Surrogate-model predictions for real and hypothetical materials.

[ML-r²SCAN] Ir₃Mg₉Sn₂ (space group C2/c, monoclinic): ΔEf = -0.4 eV per atom
[ML-r²SCAN] Hf3SiC2 (space group P63/mmc): ΔEf = -1.0 eV per atom
[ML-r²SCAN] V2GaSb3 (space group P-4m2): ΔEf = -0.1 eV per atom
[ML-r²SCAN] Ga₃Te₂ (space group P3̄m1, trigonal): ΔEf = -0.3 eV per atom
[ML-r2SCAN+U] Na₂GaCl₄·2H₂O (space group P4₂/mnm, tetragonal): ΔEf = -1.4 eV per atom
[ML-r²SCAN] CaGa5Rh2 (space group Immm): ΔEf = -0.6 eV per atom
[ML-r2SCAN+rVV10] C12H12B2N4 (space group P21/c): ΔEf = -0.1 eV per atom
[ML-r²SCAN] AgAuPd₄ (space group Cmmm, orthorhombic): ΔEf = -0.1 eV per atom
[ML-PBEsol] IrRh₂Se₆ (space group Cmc2₁, orthorhombic): ΔEf = -0.4 eV per atom
[ML-r²SCAN] Y2Pt2O7 (space group Fd-3m): ΔEf = -2.2 eV per atom
[ML-optB86b-vdW] SbSeSn (space group Pca2₁, orthorhombic): ΔEf = -0.2 eV per atom
[ML-r2SCAN+rVV10] KPt3In5Ga (space group Pmmn): ΔEf = -0.5 eV per atom